Compound; Space group; Functional; Hole mass (along c) [m_e]
Br6I18Nb9NpTe3; P1; ML-r2SCAN+rVV10; 6.6
Br6Tl2Zr; R-3; ML-r2SCAN+rVV10; 1.70
BiCdIO2; P2_1/m; ML-r2SCAN+rVV10; 2.19
TaBiC2O7; P-1; ML-r2SCAN+rVV10; 1.70
C2O6Ti; Pbcn; ML-r2SCAN+U; 3.6
Ag2Cl8PuSr; P4/m; ML-r2SCAN+rVV10; 3.0
As2KLaRb2; P-1; ML-r2SCAN+rVV10; 1.60
TlAgCoBr4; I-4; ML-r2SCAN+U+rVV10; 3.5
Cu2O19Pt2Sn6Sr4; P2_1/c; ML-r²SCAN; 6.7
Ag2BaF8Zr; Cmmm; ML-r²SCAN; 7.2
Ca3As2; P42/nmc; ML-r²SCAN; 2.92
CaCu2GaS4; C2/m; ML-r²SCAN; 2.23
RbZn2PBr2; Cmcm; ML-r²SCAN; 1.43
GeNaO3Rb; Pna2_1; ML-r²SCAN; 8.7
Ge2SnTe6; C2/c; ML-r2SCAN+rVV10; 0.59
B2InO6Tl; R-3; ML-r²SCAN; 3.0
SrInClO6; P-31c; ML-r²SCAN; 12.1
O5Si2Zn; C222_1; ML-r²SCAN; 3.7
Cl2CrI2Tl2; Cmce; ML-r2SCAN+U+rVV10; 3.0
Br6CN2S2; Pca2_1; ML-r2SCAN+rVV10; 6.8
BrHg3PSe4; P6_3mc; ML-r2SCAN+rVV10; 1.01
Ag4P2S7; Pbam; ML-r²SCAN; 1.84
Cs2TaI4Br2; C2/m; ML-r2SCAN+rVV10; 5.5
ClGdO3Se; Pnma; ML-r²SCAN; 5.3